Q: What does ML-r2SCAN+rVV10 with HSE06 band edges give for F-43m BeS(110) on P-3m1 Ge2Sb2Te5(0001)?
A: The valence-band edge of BeS above that of Ge2Sb2Te5 is -2.4 eV.

Task: estimate the ML-r2SCAN result for Ti6Co5Al (Immm).
Answer: estimated VBM–CBM gap 0.0 eV